# Surrogate-model predictions for materials that may not exist

We ran ML-r2SCAN+U on Sr6UO8 in Fm-3m and found that its effective mass (holes) is 8.4 m_0.

We ran ML-r2SCAN on orthorhombic ruthenium sesquisilicide and found that its effective mass (holes) is 0.33 m_0.

We ran ML-r2SCAN+rVV10 on C23H22BrN3O3 in P1 and found that its effective mass (holes) is 11.4 m_0.

When Mo2WTe4Se2 in P-6m2 is calculated with ML-r2SCAN+rVV10, the effective mass (holes) is 0.95 m_0.

When the barium cadmium sulfide Ba2CdS3 in Pnma is calculated with ML-r2SCAN+rVV10, the effective mass (holes) is 1.49 m_0.

We ran ML-r2SCAN+rVV10 on cadmium selenide in R3m and found that its effective mass (holes) is 0.90 m_0.

When the calcium strontium oxide CaSr2O3 in Immm is calculated with ML-r2SCAN, the effective mass (holes) is 1.34 m_0.

We ran ML-r2SCAN+U on Cu3Sn(PO4)4 in Pm and found that its effective mass (holes) is 3.3 m_0.

We ran ML-r2SCAN+rVV10 on Cd2Si7As2P2 in I-4m2 and found that its effective mass (holes) is 0.39 m_0.

When Ni3OF5 in P2/m is calculated with ML-r2SCAN+U, the effective mass (holes) is 5.7 m_0.

We ran ML-r2SCAN+rVV10 on the potassium mercury rhodium chloride KHgRhCl6 in P-4 and found that its effective mass (holes) is 6.9 m_0.

When the cesium rubidium vanadium fluoride Cs2RbVF6 in R-3m is calculated with ML-r2SCAN+U, the effective mass (holes) is 44 m_0.

We ran ML-r2SCAN+U+rVV10 on CsTl2UCl6 in R3 and found that its effective mass (holes) is 30.0 m_0.

We ran ML-r2SCAN on Na2SrZrSi2O7F2 in P21/c and found that its effective mass (holes) is 5.5 m_0.

When C12H8Pa2O4Pd in P21/c is calculated with ML-r2SCAN+rVV10, the effective mass (holes) is 4.1 m_0.

When the dysprosium cadmium gallium sulfide Dy3CdGaS7 in P63 is calculated with ML-r2SCAN, the effective mass (holes) is 1.18 m_0.